C8GeSi7 (C2, No. 5) / ML-HSE / predicted energy gap 2.78 eV
Sn in Al at 450 K / ML-r²SCAN / segregation free energy at grain boundaries (ΔF_seg) -0.67 eV